Machine-learning estimates, not calculations

Task: estimate the ML-estimated HSE06 result for the F_i-O_Zr complex in monoclinic zirconium(IV) oxide (remark: shallow levels aren't counted).
Answer: transition level above valence band (0/-1) 1.8 eV

Task: estimate the ML-HSE06 result for the O_i-Ca_Zr complex in HfZrO4 (hafnium zirconate) in Pc (long-range-ordered alloy) (remark: shallow levels aren't counted).
Answer: transition level above valence band (-2/-4) 2.55 eV

Q: What does surrogate HSE06 give for the N_i-B_Hf complex in polar orthorhombic hafnium(IV) oxide in Pca21?
A: The binding energy (positive if they attract) (Fermi level at the host's own trapped hole's level) is 2.81 eV.

Q: What does estimated HSE06 give for the complex formed by a Zn vacancy defect and Zn-site K in zincite (ZnO)?
A: The binding energy (positive if they attract) (K_Zn(-1) + v_Zn(0) → K_Zn–v_Zn(-1)) is 1.32 eV.

Q: What does ML-estimated HSE06 give for the V_Ti-Hf_Ti complex in tetragonal strontium titanium trioxide (remark: shallow levels aren't counted)?
A: The transition level above valence band (0/-4) is 1.26 eV.

Q: What does ML-predicted HSE06 give for the C_i-Ti_La complex in hexagonal lanthanum sesquioxide (remark: shallow levels aren't counted)?
A: The transition level above valence band (-2/-3) is 4.76 eV.

Task: estimate the ML-predicted HSE06 result for the Mn_Ge-In_Ge complex in rutile germanium(IV) oxide (remark: shallow levels aren't counted).
Answer: transition level below conduction band (+1/0) 2.97 eV

Task: estimate the estimated HSE06 result for the C_i-V_Si complex in diamond cubic elemental silicon (remark: shallow levels aren't counted).
Answer: transition level above valence band (0/-1) 0.93 eV